{"formula": "SiGe(100) surface", "sg": "F-43m", "xc": "ML-r2SCAN", "DFT-r2SCAN COOH adsorption energy [eV]": -1.37}
{"formula": "In (indium metal)", "sg": "I4/mmm", "case": "P at infinite dilution", "xc": "ML-r2SCAN", "heat of solution with respect to the pure elemental solute [eV]": 0.86}